# Predictions of a model fitted to DFT (not calculations)

We ran ML-r²SCAN on MgNiSb2 (space group #63) and found that its smallest eigenvalue of the unscreened plasma frequency tensor is 3.40 eV.
We ran ML-r²SCAN on Ta4TiZn20Pd2 (space group I4/mmm) and found that its smallest eigenvalue of the unscreened plasma frequency tensor is 2.43 eV.
We ran ML-r²SCAN on Al2PtHf5Si2 (space group P4/mbm) and found that its smallest eigenvalue of the unscreened plasma frequency tensor is 1.79 eV.
When Al7Ni2In (space group #139) is calculated with ML-r²SCAN, the smallest eigenvalue of the unscreened plasma frequency tensor is 4.47 eV.
We ran ML-r²SCAN on Pd2ZnB2 (space group I4/mmm) and found that its smallest eigenvalue of the unscreened plasma frequency tensor is 2.99 eV.
When LaPdCoSn (space group #164) is calculated with ML-r²SCAN, the smallest eigenvalue of the unscreened plasma frequency tensor is 2.23 eV.
We ran ML-r²SCAN on W2IrGa (space group #187) and found that its smallest eigenvalue of the unscreened plasma frequency tensor is 3.81 eV.
When ScIn2Ge (space group #123) is calculated with ML-r²SCAN, the smallest eigenvalue of the unscreened plasma frequency tensor is 6.35 eV.